Estimates for ideal, clean interfaces

crystal, theory, W_sep [J/m^2]
K2PtCl4(001) (P4/mmm)/BeS(100) (F-43m) stack, ML-predicted r2SCAN+rVV10, 0.55